Learned estimates of DFT results for possibly hypothetical materials (not first-principles results).

Calculations on the orthorhombic Zn6Pt5Mn (100) surface in Cmmm, No. 65 with ML-DFT-PBEsol yield a work function of 4.78 eV.